Values estimated by a neural network for materials that may not exist (not first-principles results).

| Crystal | Space group | Theory | Estimated VBM–CBM gap [eV] |
|---|---|---|---|
| SrGaUO5 | C2/c | ML-SCAN | 1.78 |
| LiMg2Zn3Fe2Ir4 | P-3m1, trigonal | ML-r2SCAN | 0.00 |